Estimated by a model fitted to DFT

Task: estimate the ML-predicted HSE06 result for the Be_Ge-Cr_i complex in diamond-cubic Ge (remark: shallow levels aren't counted).
Answer: E(0/-1) − E_VBM 0.67 eV

Task: estimate the ML-estimated HSE06 result for the Br_O-K_Al pair in α-Al2O3 (remark: shallow levels aren't counted).
Answer: thermodynamic charge transition level (+1/0) from the valence band 1.54 eV

Task: estimate the ML-HSE06 result for the As_O-B_Hf pair in polar orthorhombic HfO2 (remark: shallow levels aren't counted).
Answer: transition level above valence band (0/-2) 3.02 eV

Q: What does ML-predicted HSE06 give for a P atom occupying a Ga site paired with Ta substituting for Ga in zinc-blende GaAs (remark: shallow levels aren't counted)?
A: The transition level above valence band (+2/+1) is 0.73 eV.

Q: What does ML-HSE06 give for silver on the indium site next to a Ta_In substitution in bixbyite In2O3 (remark: shallow levels aren't counted)?
A: The transition level above valence band (+1/0) is 0.8 eV.

Q: What does ML-estimated HSE06 give for a nearest-neighbor pair of tellurium replacing a silicon atom and fluorine substituting for carbon in 4H-SiC (remark: shallow levels aren't counted)?
A: The thermodynamic charge transition level (0/-1) from the valence band is 2.9 eV.

Q: What does ML-HSE06 give for a nearest-neighbor pair of Lu in place of one Zn atom and F substituting for S in zinc-blende ZnS (remark: shallow levels aren't counted)?
A: The position of the +2/0 level above the VBM is 2.04 eV.

Task: estimate the surrogate HSE06 result for P substituting for Ge paired with Sr substituting for Ge in quartz-type GeO2 (remark: shallow levels aren't counted).
Answer: ε(+1/0) referenced to the valence band edge 1.65 eV

Q: What does surrogate HSE06 give for the Al_Si-Te_N pair in orthorhombic Si2N2O (remark: shallow levels aren't counted)?
A: The +3/+2 thermodynamic level (from VBM) is 0.14 eV.

Task: estimate the ML-predicted HSE06 result for a complex of Zn in place of one Zr atom and a vacant O site in Hf0.5Zr0.5O2 in hafnia's polar orthorhombic form, with Hf and Zr in alternate (001) planes (remark: shallow levels aren't counted).
Answer: transition level for 0/-2 relative to the VBM 4.18 eV

Task: estimate the surrogate HSE06 result for Zn replacing an Y atom paired with a Na interstitial in bixbyite Y2O3 (remark: shallow levels aren't counted).
Answer: energy of the 0/-2 transition above the valence band top 4.94 eV

Task: estimate the estimated HSE06 result for the C_Se-S_Se complex in 2H-WSe2 (remark: shallow levels aren't counted).
Answer: position of the -1/-2 level above the VBM 1.21 eV

Q: What does ML-HSE06 give for F substituting for O next to a Zn_Mg substitution in periclase (MgO) (remark: shallow levels aren't counted)?
A: The transition level for 0/-1 relative to the VBM is 6.42 eV.

Q: What does ML-predicted HSE06 give for Nb on Si's site next to interstitial Cl in diamond cubic Si (remark: shallow levels aren't counted)?
A: The transition level above valence band (+1/0) is 0.75 eV.

Q: What does surrogate HSE06 give for a N interstitial beside a Sc_Ga substitution in wurtzite GaN (P63mc) (remark: shallow levels aren't counted)?
A: The ε(+2/+1) − E_V is 0.4 eV.

Task: estimate the ML-HSE06 hybrid DFT result for interstitial vanadium next to a N vacancy defect in c-boron nitride (remark: shallow levels aren't counted).
Answer: (+/2+) defect level above the top of the valence band 2.48 eV